Estimates, from a fitted model

ML-estimated band gap [eV]:
ZnP4 | 1.12
Ni4O13P2Ti2 | 2.85
AsCsK2 | 0.90
Re2P2H8C16O2 | 2.20
As2PrRb3S8 (C2/c, No. 15) | 2.29
Br13Co2Cr3Cs6Se3 | 1.77
Ba0.25Sr0.75CeO3 | 3.84
In0.9Fe0.1Sb | 0.31
BaBe2Ga2O6 | 5.15
Ag3S4Sb | 1.47
CeEuS3 | 1.30
K1.9Na0.1SeO4 | 5.15
Br4I2Rb2Sn | 1.88
Ho3S11Sc3Sn2 | 1.50
InSb0.92Si0.08 (F-43m, No. 216) | 0.24
Si4B4Ru | 1.63